Approximate values: calculated results with some random noise added.

For the solute–vacancy binding energy Eb (Eb > 0 for attraction) of diffusion of the W_Ag-Va_Ag complex in fcc silver (Fm-3m, cubic) (remark: The lowest form has the vacancy as far from the guest as the definition allows, so they may repel, and be kept together only by the definition), approximate r²SCAN yields about 0.06 eV.
Density functional theory with approximate HSE06 puts the complex binding energy (neutral defects, > 0 is attractive) for the Sb_Si–Sb_Si complex in diamond cubic silicon (Fd-3m, cubic) at -0.09 eV.
Evaluating the migration energy (Em) for three-dimensional transport for Ta migration by the interstitial mechanism in GeO2 (P3121, α-quartz, charge +5) (remark: r2SCAN's barrier changed by +0.38 eV from the smaller supercell to the larger, so it may not be converged in the cell's size) with approximate HSE06 gives about 2.2 eV.
As for the Si_Y–Va_O complex in cubic yttrium oxide, the charge-state transition level (+/−) referenced to the VBM with approximate PBE0 comes out at 4.99 eV.
What does approximate r2SCAN+rVV10 with HSE06 band edges give for the VBO (MoS2 relative to MoSeS) of a MoSeS/MoS2 heterobilayer (remark: this method failed a lab check: barrier for holes)? about 0.26 eV.
At the approximate HSE06 level, the donor ionization energy (+/0) for the C_Ga–Va_N complex in hexagonal gallium nitride (remark: C_Ga–v_N can rearrange into a lower defect) is 0.13 eV.
Checked the approximate HSE06 complex binding energy (As_Si^{•} + F_i′ → (As_Si–F_i)^{×}, > 0 is attractive) for the As_Si–F_i complex in 4H-silicon carbide and got 0.46 eV.
Turning to the F_O–Mg_Al complex in theta-alumina, the approximate r²SCAN lowest calculated energy vs. the NN pair (charge 0, separation 4.2 Å) amounts to 0.4 eV.
Entry for diffusion of the Pt_Ru-Va_Ru complex in hcp ruthenium (P6_3/mmc, hexagonal): approximate r²SCAN formation energy ΔEf per vacancy = about 2.39 eV.
The short answer is that the approximate HSE06 complex binding energy (N_O′ + Va_O^{••} → (N_O–Va_O)^{•}, > 0 is attractive) for the N_O–Va_O complex in θ-alumina is about 1.96 eV.
In the approximate r²SCAN description of interstitial Li at the Ge/Si(001) interface (0.84×10¹⁴ per cm²), the impurity energy at the interface relative to the Ge interior is about -0.03 eV.
Method: approximate HSE06; property: charge-state transition level (2−/3−) under the CBM; structure: In on Sn's site next to Zn on Sn's site in rutile SnO2 (P42/mnm); value: 0.83 eV.
The approximate r²SCAN value of the lowest calculated energy vs. the NN pair (charge +3, separation 4.36 Å) for Cl on C's site next to a vacancy of C in 4H-SiC (P63mc) is about 1.5 eV.
For the VBO (LaSeF relative to SrZn2As2) of LaSeF(0001) (P6_3/mmc) deposited on SrZn2As2(0001) (P-3m1), approximate r2SCAN+rVV10 with HSE06 band edges yields 0.0 eV.
For CdTe(110) (F-43m) deposited on Na3Sb(0001) (P6_3/mmc), the CBO (CdTe relative to Na3Sb) at the approximate r2SCAN+rVV10 with HSE06 band edges level of theory is about -0.7 eV.
